- CH4N3Rb in Pnma, orthorhombic, (210) face: ML-r2SCAN+rVV10 ionization energy 4.65 eV
- Y5CaSe6 in C2/m, monoclinic: ML-DFT (r2SCAN) K0 77 GPa
- Si2CuO4N in P63/m, hexagonal: ML-r2SCAN+rVV10 enthalpy of formation -2.05 eV/atom
- Rh5Y2B4 in Fmmm, orthorhombic: ML-DFT (r2SCAN) estimated energy band gap 0.00 eV
- Cr4TlLa3Se16 in P-4, tetragonal: ML-r2SCAN+U enthalpy of formation -1.03 eV/atom
- Hg2CdSeS4 in Pmn21: ML-r2SCAN+rVV10, without spin-orbit coupling, over all directions CBM effective mass 0.214 m₀
- I4/mcm Pt3Ge (112) on R-3 NiTiO3 (0001): ML-r2SCAN+rVV10 with HSE06 band edges (remark: this method failed a lab check) n-SBH 1.75 eV
- Nb4C3O in Cmmm, orthorhombic: ML-DFT (r2SCAN) K0 285 GPa
- CrV2TaCN3 in P3m1, trigonal: ML-DFT (r2SCAN) shear modulus μ 210 GPa
- AgBa2O2Br in R-3m, rhombohedral: ML-DFT (r2SCAN) K0 42.4 GPa
- 2L-RbHg5Cl11: ML-r2SCAN+rVV10 (remark: this method failed a lab check) interlayer separation energy 0.374 J m-2
- MgLa2Sr2Ge2Se10 in C2, monoclinic: ML-r2SCAN+rVV10 isotropic average of the lattice thermal conductivity tensor at 300 K without isotopic disorder (phonon Boltzmann equation, r2SCAN meta-GGA) 0.61 W/mK
- CaRu2O6 in P-31m, (11-21) surface: ML-DFT (r2SCAN) surface energy per unit area 0.97 J m-2
- Hf3Ca4SiP8O32 in Cc, monoclinic: ML-hybrid DFT (HSE06) estimated energy band gap 6.85 eV
- AlGa3O3 in P63/mmc, hexagonal: ML-DFT (r2SCAN) (remark: without LO-TO splitting) ω_max(Γ) 718 cm-1
- amorphous Mg65Al26Ta9 oxide: an ML model of a learned potential volumetric mass density 3.75 g/cm3